These calculated values have been blurred a little, so none is exact

Task: estimate the approximate HSE06 result for He migration by the interstitial mechanism in BeO (P63mc) (wurtzite, charge 0).
Answer: migration barrier (along [0 0 1]) 1.44 eV

Q: What does approximate r2SCAN give for Cl migration by the vacancy mechanism in ZrSiO4 (I41/amd) (zircon-type, on O's site, paired with a vacancy of O, charge +1) (remark: At the highest saddle the closed shell isn't the lowest electronic state)?
A: The migration barrier (in all three dimensions) is 4.06 eV.

Q: What does approximate r2SCAN give for Pt migration by the interstitial mechanism in Al2O3 (R-3c) (corundum, charge +2, unpaired electrons: 2) (remark: If the spin changes on the way, to 0 unpaired electrons, the barrier in r2SCAN could be as low as 1.50 eV; If the spin changes on the way, to 0 unpaired electrons, the barrier in HSE06 could be as low as 1.47 eV)?
A: The migration barrier (in all three dimensions) is 2.98 eV.

Q: What does approximate HSE06 give for W migration by the interstitial mechanism in Si (Fd-3m) (diamond-cubic, charge 0) (remark: At the highest saddle the closed shell isn't the lowest electronic state; If the spin changes on the way, to 2 unpaired electrons, the barrier in r2SCAN could be as low as 2.33 eV; If the spin changes on the way, to 2 unpaired electrons, the barrier in HSE06 could be as low as 2.27 eV; If the spin changes on the way, to 4 unpaired electrons, the barrier in r2SCAN in the smaller cell could be as low as 2.49 eV)?
A: The migration barrier (in all three dimensions) is 2.57 eV.

Task: estimate the approximate r2SCAN result for Al migration by the vacancy mechanism in CaF2 (Fm-3m) (fluorite-type, on Ca's site, paired with a vacancy of Ca, charge -1).
Answer: migration barrier (in all three dimensions) 1.3 eV

Task: estimate the approximate r2SCAN result for Ag migration by the interstitial mechanism in SiO2 (P3221) (α-quartz, charge +1).
Answer: migration barrier (along [0 0 1]) 0.3 eV

Q: What does approximate r2SCAN give for Co_i diffusion in germanium dioxide (GeO2) (P42/mnm) (rutile, +2 charge state, unpaired electrons: 1) (remark: By the program's test, r2SCAN's top is a crossing of two electronic states, and not a smooth saddle; If the spin changes on the way, to 3 unpaired electrons, the barrier in r2SCAN could be as low as 0.66 eV; If the spin changes on the way, to 3 unpaired electrons, the barrier in HSE06 could be as low as 0.41 eV)?
A: The migration barrier (along [0 0 1]) is 1.36 eV.

Q: What does approximate HSE06 give for migration of the Zr_Ga–V_Ga pair in gallium oxide (Ga2O3) (C2/m) (β-phase, -2 charge state) (remark: r2SCAN's barrier changed by -0.36 eV from the smaller supercell to the larger, so it may not be converged in the cell's size)?
A: The migration barrier (along [0 1 0]) is 2.68 eV.

Q: What does approximate r2SCAN give for P_i diffusion in zinc selenide (ZnSe) (F-43m) (zinc-blende, -1 charge state)?
A: The migration barrier (in all three dimensions) is 0.32 eV.

Task: estimate the approximate r2SCAN result for migration of the Cu_Mg–V_Mg pair in magnesium oxide (MgO) (Fm-3m) (rock-salt, -2 charge state, unpaired electrons: 1) (remark: The lowest form has the vacancy as far from the guest as the definition allows, so they may repel, and be kept together only by the definition).
Answer: migration barrier (in all three dimensions) 2.02 eV

Q: What does approximate r2SCAN give for migration of the N_O–V_O pair in lanthanum aluminate (LaAlO3) (R-3c) (rhombohedral, +1 charge state)?
A: The migration barrier (in all three dimensions) is 0.94 eV.

Q: What does approximate r2SCAN give for migration of the In_La–V_La pair in lanthanum oxide (La2O3) (P-3m1) (hexagonal, -3 charge state)?
A: The migration barrier (within the (0 0 1) plane) is 1.89 eV.

Task: estimate the approximate r2SCAN result for Al_i diffusion in gallium arsenide (GaAs) (F-43m) (zinc-blende, +3 charge state).
Answer: migration barrier (in all three dimensions) 0.43 eV

Task: estimate the approximate HSE06 result for N migration by the vacancy mechanism in ZrO2 (P21/c) (monoclinic, on O's site, paired with a vacancy of O, charge -1).
Answer: migration barrier (along [0 1 0]) 2.48 eV

Q: What does approximate r2SCAN give for Cr migration by the interstitial mechanism in AlAs (F-43m) (zinc-blende, charge +1, unpaired electrons: 5)?
A: The migration barrier (in all three dimensions) is 0.88 eV.

Q: What does approximate r2SCAN give for Mo_i diffusion in titanium dioxide (TiO2) (I41/amd) (anatase, +6 charge state)?
A: The migration barrier (in all three dimensions) is 2.16 eV.

Q: What does approximate HSE06 give for migration of the Zn_Y–V_Y pair in yttrium oxide (Y2O3) (Ia-3) (bixbyite, -4 charge state) (remark: The guest and the vacancy have formal charges of one sign, so they may repel, and be kept together only by the definition)?
A: The migration barrier (in all three dimensions) is 3.02 eV.

Q: What does approximate r2SCAN give for Br_i diffusion in hafnium silicate (HfSiO4) (I41/amd) (zircon-type, +1 charge state)?
A: The migration barrier (along [0 0 1]) is 0.67 eV.

Q: What does approximate r2SCAN give for Fe_i diffusion in tungsten diselenide (WSe2) (P63/mmc) (bulk 2H, neutral, unpaired electrons: 2)?
A: The migration barrier (within the (0 0 1) plane) is 0.52 eV.

Q: What does approximate r2SCAN give for F_i diffusion in strontium titanate (SrTiO3) (I4/mcm) (tetragonal, -1 charge state)?
A: The migration barrier (within the (1 1 0) plane) is 1.16 eV.

Q: What does approximate HSE06 give for migration of the Ge_Ga–V_Ga pair in gallium phosphide (GaP) (F-43m) (zinc-blende, -2 charge state)?
A: The migration barrier (in all three dimensions) is 2.77 eV.

Q: What does approximate r2SCAN give for Br_i diffusion in IGZO (InGaZnO4) (P2/m) (ordered crystalline, +1 charge state)?
A: The migration barrier (along [0 1 0]) is 1.4 eV.

Task: estimate the approximate r2SCAN result for migration of the Zr_Ru–V_Ru pair in ruthenium (Ru) (P63/mmc) (hcp).
Answer: migration barrier (in all three dimensions) 2.75 eV

Q: What does approximate r2SCAN give for migration of the Co_Rh–V_Rh pair in rhodium (Rh) (Fm-3m) (fcc)?
A: The migration barrier (in all three dimensions) is 1.72 eV.

Task: estimate the approximate r2SCAN result for B migration by the interstitial mechanism in Cu2O (Pn-3m) (cuprite, charge -1) (remark: The program warned of excitonic_instability at the lowest form or on the highest hop, so an electronic state may not be the lowest; The lowest form's or the saddle's largest moves, in the smaller cell and then in HSE06, add up to over 0.8 Å, so HSE06's value is less sure).
Answer: migration barrier (in all three dimensions) 2.2 eV

Q: What does approximate HSE06 give for Ag_i diffusion in aluminum nitride (AlN) (P63mc) (wurtzite, +1 charge state)?
A: The migration barrier (within the (0 0 1) plane) is 1.12 eV.

Task: estimate the approximate r2SCAN result for Li_i diffusion in cadmium telluride (CdTe) (F-43m) (zinc-blende, +1 charge state).
Answer: migration barrier (in all three dimensions) 0.73 eV

Q: What does approximate HSE06 give for Al migration by the interstitial mechanism in BN (P63/mmc) (hexagonal, charge +3)?
A: The migration barrier (within the (0 0 1) plane) is 0.41 eV.

Q: What does approximate r2SCAN give for Cr migration by the interstitial mechanism in HfO2 (Pca21) (polar orthorhombic, charge +3, unpaired electrons: 3)?
A: The migration barrier (along [0 0 1]) is 3.32 eV.

Q: What does approximate HSE06 give for As migration by the vacancy mechanism in C (Fd-3m) (diamond-cubic, on C's site, paired with a vacancy of C, charge -1) (remark: r2SCAN's barrier changed by -0.77 eV from the smaller supercell to the larger, so it may not be converged in the cell's size)?
A: The migration barrier (in all three dimensions) is 8.22 eV.

Task: estimate the approximate HSE06 result for Cr_i diffusion in silicon nitride (Si3N4) (P63/m) (β-phase, +2 charge state, unpaired electrons: 4).
Answer: migration barrier (along [0 0 1]) 0.18 eV

Task: estimate the approximate r2SCAN result for B migration by the interstitial mechanism in Cu (Fm-3m) (fcc).
Answer: migration barrier (in all three dimensions) 1.1 eV